At the ML-r²SCAN level, the Zr5Te4/aluminum nitride (0001) contact shows an interface energy E_int of 1.89 J m⁻².